Surrogate-model predictions

Compound, Space group, Case, Theory, Remark, Result
wurtzite AlN, -, W_Al–Va_Al complex, surrogate HSE06, shallow levels aren't counted, transition level below conduction band (+2/+1) 4.49 eV
θ-Al2O3, C2/m, Cu_i–F_i complex, surrogate HSE06, shallow levels aren't counted, transition level below conduction band (0/-2) 0.16 eV
monoclinic ZrO2, P2_1/c, Cl_O–Cr_i complex, ML-HSE06, shallow levels aren't counted, transition level below conduction band (+6/+5) 5.13 eV
ceria (CeO2), -, Mn on Ce's site next to N on O's site, ML-estimated HSE06, shallow levels aren't counted, transition level below conduction band (+2/-1) 1.47 eV